Machine-learning estimates, not calculations

At the surrogate r²SCAN+rVV10 level, a ScPt3 (111) [Pm-3m]/K2MgH4 (001) [I4/mmm] junction (remark: this method failed a lab check: work of separation) shows a work of separation (WoS) of 0.71 J m-2.

At the surrogate r²SCAN+rVV10 level, a PrMg (100) [Pm-3m]/MgO2H2 (0001) [P-3m1] junction (remark: this method failed a lab check: work of separation) shows a work of separation (WoS) of 0.72 J m-2.

At the surrogate r²SCAN+rVV10 level, the V (110)/scheelite-type CaWO4 (001) interface (remark: this method failed a lab check: a work of adhesion's change between two substrates) shows an interfacial cleavage energy of 2.21 J m-2.

At the surrogate r²SCAN+rVV10 level, a NbTe4 (110) [P4/mcc]/Bi (01-12) [R-3m] junction shows a work of separation (WoS) of 0.34 J m-2.